At the ML-r²SCAN level, the (100) surface of Na4MgWO6 in C2/m shows a valence band maximum below the vacuum level of 3.89 eV.

According to ML-r²SCAN, (Sm,Sc)Ox-inserted amorphous SiO2/HfO2 (inserted cations: 75% Sm, 25% Sc) (remark: a learned potential made the glass; this method failed a lab check; the HfO2 is largely crystalline) has a threshold voltage shift of -0.424 V.

At the ML-r2SCANh level, orthorhombic CsKCuPO4 in P212121, orthorhombic shows a predicted bandgap of 4.08 eV.

According to ML-r2SCAN+rVV10, Al3Sc(111)/TiSi-ended Ti5Si3(0001) (Mn5Si3 structure) (remark: this method failed a lab check) has an interfacial cleavage energy of 2.59 J/m2.

At the ML-r2SCAN+rVV10 level, rhombohedral Ca3AsPO8 in R-3m, rhombohedral shows a shear modulus of elasticity of 46.1 GPa.

According to ML-r2SCAN+rVV10 with HSE06 band edges, a Ta-on-Zr substitution in monoclinic ZrSnF6 in P2/c, monoclinic (growth conditions giving the lowest defect formation energy) (remark: further charges may be stable) has a ΔHf (EF = E_VBM + Eg/2) of 0.60 eV.

According to ML-r2SCAN+rVV10 with HSE06 band edges, AlP(110) with a BaMoO3(111) overlayer (remark: this method failed a lab check) has a Schottky barrier to the conduction band of 0.67 eV.

At the ML-r²SCAN level, amorphous Ge16Ga5Te79 (remark: a learned potential made the glass) shows a low-frequency dielectric constant of 28.6.